A fitted model's guesses for real and hypothetical materials

ML-RPBE gives the orthorhombic Ni2MnO3 (210) surface (Pnma, #62) a hydrogen adsorption energy calculated with the RPBE functional of 0.2 eV. ML-r2SCAN meta-GGA gives TiB on Si(001) an interface energy E_int of 1.3 J/m^2.